At the ML-r²SCAN level, Sr6Cu2In intermetallic (space group Immm) shows an E_form of -0.12 eV/atom.
At the ML-HSE06 + spin-orbit coupling level, the Hg0.125Mg0.875Te/InSb interface on CdTe(001) (remark: this method failed a lab check) shows a conduction band discontinuity ΔE_c (positive if higher in InSb) of -1.02 eV.
According to ML-HSE, the Al_i defect in Al3InNSb3 (space group Cc) (remark: further charges may be stable) has an ε(+1/0) − E_v of 0.70 eV.
At the ML-r²SCAN level, the interface between YS and GaSb (100) shows a γ_int of 0.22 J/m².
At the ML-r²SCAN level, AuY on an a-Al2O3 substrate, with 4.5 interfacial O atoms per nm² (remark: a learned potential made the glass; this method failed a lab check) shows a gate electrode EWF of 3.67 eV.
At the ML-r²SCAN+rVV10 level, InN (11-20) (P6_3mc) on a LaP (100) (Fm-3m) substrate (remark: this method failed a lab check) shows a separation work of 1.47 J/m².
At the ML-r²SCAN level, the (010) face of ScRh4V2 intermetallic (space group Pnma) shows a work function φ of 4.24 eV.
According to ML-r²SCAN+U, FeCu2ReWClO8 (space group P-1) has a hole effective mass m_h* of 6.2 m_e.